A fitted model's guesses for possibly hypothetical materials (not simulated directly):

We ran ML-r2SCAN on orthorhombic HfPt2 (space group Amm2) and found that its interband ε2 (1.25 eV) is 23.6.
When rhombohedral LaY2InV (space group R3) is calculated with ML-r2SCAN, the resistivity times mean free path along best axis is 32.8 ×10⁻¹⁶ Ω m².